These calculated values have been blurred a little, so none is exact

Mg substituting for Zr next to a Ti atom occupying a Zr site in monoclinic ZrO2 (space group P21/c) was studied in approximate HSE06 (remark: the host may rearrange around Mg_Zr–Ti_Zr(+2); the host may rearrange around Mg_Zr–Ti_Zr(+1)), where its transition level above valence band (+2/+1) equals 0.19 eV.